Formula & Space group & System & Functional & Remark & Result \\
\hline
BaHg₃Te₄ & Amm2 & mercury on the tellurium site (HgTe) & ML-DD-RSH-CAM & further charges may be stable & charge-state transition level (-1/0) referenced to the VBM 1.06 eV \\
BaSrGe₄IrAu₃ & P4̄m2 & - & ML-DFT-r2SCAN & - & bulk modulus B 82 GPa \\
Pr₂Si₂Se₇ & C2/m & - & ML-DFT-r2SCAN & 4f levels left out & predicted bandgap energy 1.95 eV \\
KHgAuS₂ & P2/c & strontium-on-gold substitution (SrAu) & ML-DFT-HSE06 & further charges may be stable & charge-state transition level (-1/0) referenced to the VBM 2.03 eV \\
a-Ge₅Si₂₈As₆₇ & - & - & ML-r2SCAN+D3 & a learned potential made the glass & predicted energy gap excluding band tails 1.57 eV \\
amorphous Sb47Ge9Te26Ag18 & - & - & ML-DFT-r2SCAN & a learned potential made the glass & total dielectric constant (electronic + ionic) 38.5 \\
HfC(100) contact to YTaO₄(001) & - & - & ML-r2SCAN+rVV10 with HSE06 band edges & this method failed a lab check & n-type barrier height 1.54 eV \\
ZrCoAl(101̄3) & P6₃/mmc & - & ML-DFT-r2SCAN & - & work function φ 3.85 eV \\
orthopyroxene MgGeO₃ & - & lithium-on-magnesium substitution (LiMg) & ML-DFT-HSE06 & further charges may be stable & charge-state transition level (-1/0) referenced to the VBM 1.11 eV \\
Gd2Zr2O7 & Fd-3m & (311) surface & ML-DFT-r2SCAN & - & ionization potential 5.20 eV \\
C₁₆H₁₄ClNO₃S & P1 & - & ML-DFT-HSE06 & - & ε∞ 2.82 \\
KH₇C₃O₃ & C2/m & - & ML-r2SCAN and r2SCAN+rVV10 & - & low-frequency dielectric constant 4.19 \\